Estimates, from a fitted model

- Ni2Hf3 intermetallic: ML-estimated Poisson's ratio ν ~ 0.35
- SrGa2Ni3: ML-estimated Poisson's ratio ν ~ 0.23